Estimates, from a fitted model

Columns: ML-estimated compression modulus [GPa]; ML-estimated volume per atom [Å³]
Pm3̄m Na₃HTe₀.₈O₀.₂: 25.7 21
Cd1 Sb3: 38.2 30
AlCoP: 149 13.3
B2 Li1: 100 9.2
Hf₀.₆V₀.₄: 105 19.1
Ba5Yb8Mn4O21: 113 14.1
EuFe2As0.93P1.07: 53 17.0
Mg₁.₈₂Zn₀.₁Ti₁.₀₄O₄: 155 10.5
CSr2: 32.3 30
O5 S1 Sr2: 68 14.4
Fe1 P1 Pt1: 209 13.2
F6 H6 Hf1 O2: 24.5 9.7
La₀.₇Nd₀.₃Ni₂Al₅: 100 16.9
Al₀.₂₇B₀.₇₃H₃: 9.5 10.3
GeSe₀.₉₄Te₀.₀₆: 34.7 24
Br8 P1 Rb3: 12.4 34
B0.56C0.44N0.67: 201 7.6
GdPd₃B₀.₃₅₂Si₀.₀₈₈: 146 16.2
K₁.₄Na₀.₆MgC₂O₆: 56 12.0
Cs1 Si3: 25.6 29
Mn₂.₄₃Co₀.₄₇Ca₀.₁₁₈₈Ag₀.₀₀₁₂Ga₁.₉₈Ge₃O₁₂: 164 11.0
Co1 Pt3 S4: 127 17.4
SiCr2Se4: 41.8 22
O8 S2 Sc1 V1: 35.9 12.8
Ca2EuBi2: 33.3 35
C3 Ni2 P1: 162 10.1
Mn1 Pt2 Sn1: 165 16.4
In2 Pd3 S2: 87 18.3
Ba2 H6 Mg1 (Fm3̄m): 37.9 14.5
Ba1 N7 Si4 Yb1 (P6₃mc): 177 11.8
Mg2BeO3: 166 8.7
ordered In₀.₅Ga₁.₅S₃: 41.7 22